ML-RPBE predicts that the Ba₈Pt₃P(001) surface (space group I4/mcm) has an E_ads(N) from RPBE of -0.35 eV.

ML-r2SCAN+rVV10 predicts that BeAl₂GeAs₄ (space group I-4) has a bulk modulus B_0 of 78 GPa.